ML estimates for known or invented materials.

We ran ML-r²SCAN with HSE06 band edges on a WN/Si(001) stack (remark: this method failed a lab check) and found that its electron injection barrier is 0.39 eV. We ran ML-r²SCAN with HSE06 band edges on a ScNi2/Si(001) stack (remark: this method failed a lab check) and found that its electron injection barrier is 0.31 eV. We ran ML-r²SCAN with HSE06 band edges on IrO2 on AlN(10-10) (remark: this method failed a lab check) and found that its electron injection barrier is 3.71 eV. When YIr2 on 3C-SiC(001) is calculated with ML-r²SCAN with HSE06 band edges (remark: this method failed a lab check), the electron injection barrier is 0.65 eV. We ran ML-r²SCAN with HSE06 band edges on a Hf3Rh5/InGaP2(001) stack (remark: this method failed a lab check) and found that its electron injection barrier is 0.76 eV. When a ZrB12/AlGaN2(0001) stack is calculated with ML-r²SCAN with HSE06 band edges (remark: this method failed a lab check), the electron injection barrier is 1.88 eV. When a RhBi/CdS(0001) stack is calculated with ML-r²SCAN with HSE06 band edges (remark: this method failed a lab check), the electron injection barrier is 0.18 eV. We ran ML-r²SCAN with HSE06 band edges on a TaAl3/Si(111) stack (remark: this method failed a lab check) and found that its electron injection barrier is 0.52 eV. When a ZrAs/CdTe(001) stack is calculated with ML-r²SCAN with HSE06 band edges (remark: this method failed a lab check), the electron injection barrier is 0.47 eV. When an ErPt2/CdS(0001) stack is calculated with ML-r²SCAN with HSE06 band edges (remark: this method failed a lab check; 4f levels left out), the electron injection barrier is -0.34 eV. We ran ML-r²SCAN with HSE06 band edges on an Er3Si5/AlN(10-10) stack (remark: this method failed a lab check; 4f levels left out) and found that its electron injection barrier is 2.33 eV. When Pd2As on c-BN(001) is calculated with ML-r²SCAN with HSE06 band edges (remark: this method failed a lab check), the electron injection barrier is 3.48 eV.